NaGa₅S₈ in Cmc2₁, orthorhombic, (130) face by ML-r²SCAN → IP 6.16 eV
CuAl2Ga2Sb2PTe2 in I-4m2, (001) surface by ML-r²SCAN+rVV10 → IP 5.15 eV
BaY6Mg2O12 in P-6, (10-10) surface by ML-r²SCAN+rVV10 → IP 5.21 eV
Ba₃Ti₂O₇ in I4/mmm, tetragonal, (001) face by ML-r²SCAN+rVV10 → IP 3.30 eV
Cu₂ZrTa₂O₉ in R3̄c, rhombohedral, (101̄4) face by ML-r²SCAN → IP 6.33 eV
Cs2Bi2V2WO12 in C2/c, (010) surface by ML-PBEsol → IP 5.73 eV
Mg₃ZnSe₄ in I4̄2m, tetragonal, (102) face by ML-r²SCAN+rVV10 → IP 6.37 eV
Ge₃Ir₁₄Se₂₄ in Cmm2, orthorhombic, (001) face by ML-r²SCAN+rVV10 → IP 5.12 eV
RbIrSe₂ in Fd3̄m, cubic, (100) face by ML-r²SCAN+rVV10 → IP 3.43 eV
BiAlO₃ in Cc, monoclinic, (131̄) face by ML-r²SCAN → IP 6.22 eV
Bi2MoO6 in P42/mnm, (110) surface by ML-r²SCAN → IP 6.16 eV
LiMgP in F4̄3m, cubic, (110) face by ML-r²SCAN → IP 4.75 eV
Sb₂TeS₅ in P2₁/m, monoclinic, (100) face by ML-r²SCAN+rVV10 → IP 5.70 eV
C₈H₇BrClNO in P2₁/c, monoclinic, (111) face by ML-r²SCAN+rVV10 → IP 5.70 eV
MnHfO3 in R-3, (0001) surface by ML-r²SCAN+rVV10 → IP 4.55 eV
Rb₂MgZnF₆ in P4/mmm, tetragonal, (102) face by ML-r²SCAN → IP 7.17 eV